Machine-learning estimates, not calculations

We ran ML-HSE06 on a C interstitial beside Cl on the Si site in 4H-SiC (remark: shallow levels aren't counted) and found that its ε(0/-1) − E_V is 2.52 eV.